## SrMgMo4O14 (space group P-1)
ML-HSE06 hybrid DFT results
optical permittivity ε_opt: 3.26

## AlGeAs (space group R3m)
ML-r2SCAN meta-GGA results
K_0: 72 GPa